Surrogate-model predictions

* ferroelectric orthorhombic hafnium oxide, O–Li complex (O<sub>i</sub>–Li<sub>i</sub>): ML-HSE pair binding energy (Li<sub>i</sub><sup>+1</sup> + O<sub>i</sub><sup>+1</sup> ⇌ (Li<sub>i</sub>–O<sub>i</sub>)<sup>+2</sup>, isolated defects minus complex) -0.02 eV
* ZB gallium arsenide, La–Ca complex (La<sub>Ga</sub>–Ca<sub>Ga</sub>): surrogate HSE pair binding energy (Ca<sub>Ga</sub><sup>-1</sup> + La<sub>Ga</sub><sup>0</sup> + h⁺ ⇌ (Ca<sub>Ga</sub>–La<sub>Ga</sub>)<sup>0</sup>, isolated defects minus complex) 0.07 eV